* monoclinic PaSrTl2Se4 (space group P2/m): ML-r²SCAN+rVV10 shifted to the HSE06 gap estimated onset above band gap 0.404 eV